However they are worded, all statements below give machine-learned estimates of the named method's results, not calculations or measurements. Some random noise has been added.

In the estimated r2SCAN description of Te at a site normally held by Si at the junction of In (body-centred tetragonal) and SiGe(001) (remark: an idealized interface), the segregation energy per dopant atom is -1.19 eV.
Entry for interstitial S at the plane of contact between Gd5Si3 (relaxed from COD 1533596) and Si(111) (remark: an idealized interface): estimated r2SCAN interface segregation energy = -5.3 eV.
The estimated r2SCAN result for the interfacial segregation energy (energy at the preferred interface site, taking the semiconductor interior as zero) of a single Zn interstitial at the Ti3Pt5/Si(110) interface (remark: an idealized interface) is -1.9 eV.
Estimated r2SCAN puts the bulk-to-interface segregation energy for Al occupying one Si site in the interfacial region of Pd2Ga/Si(110) (remark: an idealized interface) at -1.4 eV.
Evaluating the solute segregation energy (energy with the dopant at its preferred interface site less that with it in the semiconductor) for Ga on the Si sublattice at the interface of CaAl2 on Si(111) (remark: an idealized interface) with estimated r2SCAN gives -0.9 eV.
System: Mg on the Ge sublattice at the interface of Ge(111) with an overlayer of PtSi (remark: an idealized interface); functional: estimated r2SCAN; bulk-to-interface transfer energy (dopant energy at the best interface site minus that in the semiconductor): about -2.3 eV.
The dopant segregation energy obtained with estimated r2SCAN for Zn on the Ge sublattice at the interface of YSi (CrB type) on Ge(001) (remark: an idealized interface) is -0.96 eV.
Checked the estimated r2SCAN bulk-to-interface segregation energy for the F interstitial at the junction of ScNi2 (relaxed from COD 1522484) and Ge(110) (remark: an idealized interface) and got -1.47 eV.
Method: estimated r2SCAN; property: bulk-to-interface transfer energy (dopant energy at the best interface site minus that in the semiconductor); structure: one P atom in place of a host Ge atom in the interfacial region of LaSi2/Ge(001) (remark: an idealized interface); value: -1.91 eV.
For a system consisting of the Hf2Cu (relaxed from COD 1524980)/Si(110) interface with a substitutional Bi atom (remark: an idealized interface), the estimated r2SCAN energy of segregation (dopant at the optimal interface site minus dopant in the semiconductor) is -1.6 eV.
For the energy of segregation (dopant at the optimal interface site minus dopant in the semiconductor) for one Cu atom in an interstitial position at the Yb/Si(111) interface (remark: an idealized interface), the estimated r2SCAN value is -1.61 eV.
Evaluating the segregation energy (dopant energy at the best interface site minus that inside the semiconductor) for a single In atom replacing Ge at the junction of Os (hcp) and Ge(001) (remark: an idealized interface) with estimated r2SCAN gives -0.8 eV.
When an interface between ScPt and SiGe(001) containing a single Na interstitial (remark: an idealized interface) is treated with estimated r2SCAN, the interfacial segregation energy is -1.01 eV.
